Neural-network predictions for known or invented materials

We ran ML-r2SCAN on ZrNb2C2 (R-3m, no. 166) and found that its total solar absorptance of an opaque surface is 45.7 %.

We ran ML-r2SCAN+rVV10 and r2SCAN on ordered Mg0.5Cd0.5S (R3m, no. 160) and found that its highest piezoelectric d constant for shear deformation is 12.0 pC/N.